Neural-network predictions for possibly hypothetical materials.

Q: What does ML-r2SCAN meta-GGA give for neutral V$_{\mathrm{C}}$ in Ti$_{3}$Cu$_{6}$B$_{3}$C$_{6}$N in P$\bar{3}$m1 (C-rich)?
A: The energy of formation is 0.21 eV.

Q: What does ML-r²SCAN+rVV10 give for amorphous Al83Mg12Nb5 oxide (remark: a learned potential made the glass)?
A: The tensile modulus is 150 GPa.

Q: What does ML-r2SCAN meta-GGA give for NdAuGa$_{3}$ in I4mm?
A: The direction-averaged coefficient of linear thermal expansion (CLTE) at 300 K is 14.4 ppm/°C.

Q: What does ML-r²SCAN+rVV10 give for Mg$_{5}$In$_{6}$O$_{8}$(PO$_{4}$)$_{4}$ in C2/m?
A: The modulus of rigidity is 59 GPa.

Q: What does ML-r2SCAN meta-GGA give for Ga$_{6}$Tc$_{3}$Ni$_{13}$Si$_{7}$ in Cmm2?
A: The incompressibility is 202 GPa.

Q: What does ML-BEEF-vdW, on RPBE's structures give for the (0 0 1) facet of ZrFe$_{5}$In$_{7}$ in Imm2?
A: The H adsorption energy (BEEF-vdW) is -0.40 eV.

Q: What does ML-r²SCAN+rVV10 give for Na2PuF6 in P4122?
A: The estimated band gap E$_{g}$ is 1.48 eV.

Q: What does ML-HSE06 hybrid DFT give for Na$_{2}$LaSe in P4/nmm?
A: The estimated band gap E$_{g}$ is 0.00 eV.

Task: estimate the ML-r²SCAN+rVV10 result for the 1L-α-In$_{2}$Se$_{3}$ (octahedral indium down)/PdBi$_{2}$ interface.
Answer: unrelaxed W$_{sep}$ 0.49 J m-2

Task: estimate the ML-r²SCAN+rVV10 result for monolayer α-In2Se3 (tetrahedral In down) on Td-MoTe2.
Answer: unrelaxed W$_{sep}$ 0.24 J m-2

Task: estimate the ML-r2SCAN meta-GGA result for ScAl$_{6}$Tl$_{14}$P$_{5}$N$_{16}$ in F$\bar{4}$3m.
Answer: lattice contribution to the thermal conductivity at 300 K (directional average, single isotope per element, r2SCAN + BTE) 3.7 W/m·K

Task: estimate the ML-r²SCAN+rVV10 result for amorphous Ge24Sb8Hf6Te62 (remark: a learned potential made the glass).
Answer: tensile modulus 23.8 GPa

Q: What does ML-r2SCAN meta-GGA give for NbV3Mn4 in Pmmm?
A: The direction-averaged coefficient of linear thermal expansion (CLTE) at 300 K is 11.8 ppm/°C.

Q: What does ML-r2SCAN meta-GGA give for Ti$_{3}$Ni/alumina (remark: a learned potential made the glass)?
A: The rigid work of separation is 3.61 J m-2.

Q: What does ML-r2SCAN meta-GGA give for Zn$_{2}$HfO$_{4}$ in I$\bar{4}$2m?
A: The ε$_{s}$ is 9.8.

Q: What does ML-r2SCAN meta-GGA give for Mn solute in Cu at 800 K?
A: The segregation free energy at grain boundaries (ΔF$_{seg}$) is -0.23 eV.

Task: estimate the ML-r2SCAN meta-GGA result for the (10$\bar{1}$1) facet of TiFe$_{2}$ in P6$_{3}$/mmc.
Answer: vacuum work function 3.76 eV

Task: estimate the ML-r²SCAN0 result for H32C22SN3O5 in Cc (remark: without LO-TO splitting).
Answer: ω$_{max}$(Γ) 3461 cm⁻¹

Q: What does ML-r2SCAN meta-GGA give for a hafnium dihydride/aluminum arsenide (110) Schottky contact?
A: The specific interfacial energy is 1.10 J m-2.

Q: What does ML-r²SCAN+rVV10 give for Yb3IrC4 in C2/m?
A: The incompressibility is 100 GPa.

Task: estimate the ML-r²SCAN+rVV10 result for Ca$_{7}$Si$_{5}$SnSb in P6/mmm.
Answer: heat of formation -0.70 eV/atom

Task: estimate the ML-r²SCAN+rVV10 result for a-Si$_{45}$C$_{9}$N$_{46}$ (at.%, mass density 2.043 g cm⁻³) (remark: a learned potential made the glass).
Answer: formation energy relative to the pure elements -0.67 eV/atom

Q: What does ML-r2SCAN meta-GGA give for the (0001) facet of ZnMn$_{2}$F$_{6}$ in P$\bar{3}$?
A: The valence band maximum below the vacuum level is 6.12 eV.

Q: What does ML-r2SCAN meta-GGA give for the (0001) surface of YThO2N in P3m1 (from the bulk band edges)?
A: The valence band maximum below the vacuum level is 4.83 eV.